Estimates from a network trained on simulations for real and hypothetical materials (not simulated directly):

With ML-DFT (r2SCAN), we obtain for CdTa$_{36}$Si$_{17}$C$_{18}$ (P-6m2, hexagonal) a predicted E$_{gap}$ of 0.00 eV.
Calculations on In$_{4}$ZnP$_{4}$S (R3m, rhombohedral) with ML-r²SCAN+rVV10 (remark: without LO-TO splitting) yield a highest Γ-point phonon frequency of 354 cm-1.
Calculations on AlSc$_{2}$N$_{3}$ (P-3m1, trigonal) with ML-DFT (r2SCAN) yield a valence-band hole effective mass of 0.58 m₀.
With ML-r²SCAN+rVV10, we obtain for the ScSb(100)/BaCu$_{2}$O$_{2}$(100) interface (remark: this method failed a lab check) a work of separation of 1.21 J/m².
Calculations on Ga2TeS2 (I41md) with ML-DFT (r2SCAN) yield a static dielectric constant κ of 8.5.
Calculations on CuCa$_{2}$Ge$_{3}$ (P3m1, trigonal) with ML-DFT (PBEsol) yield a shear modulus μ of 38.0 GPa.
With ML-DFT (r2SCAN), we obtain for RuCoZrSc (F-43m, cubic) an E$_{f}$ of -0.50 eV atom⁻¹.
Calculations on amorphous Si72Al28 oxynitride with 7% N with ML-r²SCAN with HSE06's shift (remark: a learned potential made the glass; this method failed a lab check) yield a predicted Tauc gap of 6.35 eV.
With ML-DFT (r2SCAN), we obtain for Ti$_{4}$ScC$_{4}$ (P2/c, monoclinic) a shear modulus μ of 136 GPa.
With ML-DFT (r2SCAN), we obtain for amorphous N$_{0.4}$Sn$_{0.3}$H$_{0.3}$ (2.062 g/cm3) (remark: a learned potential made the glass) a DC dielectric constant of 14.1.
With ML-DFT (r2SCAN), we obtain for Hf21Mg10In7Ni14 (C2/m) a plasma frequency ω$_{p}$ of 1.75 eV.
With ML-hybrid DFT (HSE06), we obtain for Ba2Sr3Zn4 (P21/c) a predicted E$_{gap}$ of 0.00 eV.
Calculations on ZnIn2SnO6 (Ibca) with ML-r²SCANh yield a static dielectric constant κ of 12.3.
With an ML model of a dielectric-dependent hybrid + spin-orbit coupling, we obtain for the La$_{0.5}$Bi$_{0.5}$AlO$_{3}$/Sr$_{0.5}$Pb$_{0.5}$Zr$_{0.5}$Hf$_{0.5}$O$_{3}$ heterojunction, coherently strained to (001)-oriented KTaO$_{3}$ (remark: this method failed a lab check) an E$_{c}$(second layer) - E$_{c}$(first layer) of 0.44 eV.
With an ML model of a learned potential, we obtain for amorphous Ge$_{0.19}$Sb$_{0.81}$ a mass density of 5.64 g/cm³.
Calculations on a Mo$_{3}$Zr gate on amorphous Al$_{2}$O$_{3}$ with ML-DFT (r2SCAN) (remark: a learned potential made the glass; this method failed a lab check) yield an effective metal work function of 3.82 eV.
Calculations on InTi$_{2}$As (R-3m, rhombohedral) with ML-DFT (r2SCAN) yield a predicted E$_{gap}$ of 0.00 eV.
Calculations on amorphous Si60Al32Zr8 oxynitride with 39% N with ML-r²SCAN with HSE06's shift (remark: a learned potential made the glass; this method failed a lab check) yield a predicted Tauc gap of 4.14 eV.
With ML-r²SCAN+rVV10, we obtain for amorphous Si$_{0.65}$C$_{0.35}$ (2.130 g/cm3) (remark: a learned potential made the glass) a Young's modulus of 117 GPa.
Calculations on amorphous Ge14Se52Te34 with ML-r²SCAN+D3 (remark: a learned potential made the glass) yield a predicted electronic gap not counting tail states of 1.27 eV.
With ML-r²SCAN+rVV10, we obtain for R3m KNO3(11-20) on P63/mmc MoS2(0001) (remark: this method failed a lab check) a work of separation of 0.22 J/m².
Calculations on a film of CuInO$_{2}$(11-20) on BaAgSb(10-12) with ML-r²SCAN+rVV10 with HSE06 band edges yield an E$_{v}$(film) - E$_{v}$(substrate) of -1.78 eV.
Calculations on the (221) surface plane of Re$_{3}$NiC (Pm-3m, cubic) with ML-DFT (r2SCAN) yield a surface energy per unit area of 2.55 J/m².
With ML-r²SCAN+rVV10 with HSE06 band edges, we obtain for YGe$_{3}$(001) on top of cubic HfO$_{2}$(110) (remark: this method failed a lab check) an electron injection barrier of 1.55 eV.
With ML-r²SCAN+rVV10 with HSE06 band edges, we obtain for Pmc21 AlInN2(100) [wurtzite (11-20)] on P21/c ZrO2(111) an E$_{v}$(film) - E$_{v}$(substrate) of 1.55 eV.
With ML-r²SCAN+rVV10, we obtain for bilayer CoSe$_{3}$ (remark: this method failed a lab check) a work of separation of 0.583 J/m².
With ML-r²SCAN+rVV10 with HSE06 band edges, we obtain for the single-layer GaTe/Ru(10-10) interface (remark: this method failed a lab check) an electron injection barrier of 0.83 eV.
Calculations on amorphous Ge$_{0.35}$Te$_{0.23}$Se$_{0.42}$ with ML-DFT (r2SCAN) (remark: a learned potential made the glass) yield a DC dielectric constant of 13.9.
With ML-r²SCAN+rVV10, we obtain for the Bi$_{2}$Al$_{4}$O$_{9}$(100)/LiC(101) interface (remark: this method failed a lab check) a work of separation of 0.54 J/m².
With ML-r²SCAN with HSE06's shift, we obtain for amorphous Si50Rb29B21 oxide (remark: a learned potential made the glass; this method failed a lab check) a predicted Tauc gap of 6.24 eV.
With ML-hybrid DFT (HSE06), we obtain for amorphous silicon lanthanum yttrium oxynitride (La/(Si+La+Y) = 0.31, Y/(Si+La+Y) = 0.21, N/(N+O) = 0.32) (remark: a learned potential made the glass) a predicted band gap including tail states of 4.18 eV.
Calculations on amorphous La61Sb39 oxide with ML-DFT (r2SCAN) (remark: a learned potential made the glass) yield a form. energy of -2.85 eV atom⁻¹.